Predictions of a model fitted to DFT for materials that may not exist:

| Compound | Functional | Remark | Effective workfunction Φ_eff [eV] |
|---|---|---|---|
| crystalline MoZrC2/a-ZrO2 interface, with 7 O/nm² at the interface | ML-r2SCAN | a learned potential made the glass; this method failed a lab check | 3.99 |
| crystalline Hf3PdC4/a-Al2O3 interface | ML-r2SCAN | a learned potential made the glass; this method failed a lab check | 4.33 |
| largely disordered Pb3Zr on amorphous HfO2 | ML-r2SCAN | a learned potential made the glass; this method failed a lab check | 3.75 |
| crystalline TaN/a-HfSiO4 interface | ML-r2SCAN | a learned potential made the glass; this method failed a lab check | 4.97 |